MoFe2Cu (P4/mmm) / ML-r2SCAN meta-GGA / interband ε2 (5 eV) 8.9
Ti2MnGa2 (P4/mbm) / ML-r2SCAN meta-GGA / interband ε2 (5 eV) 8.5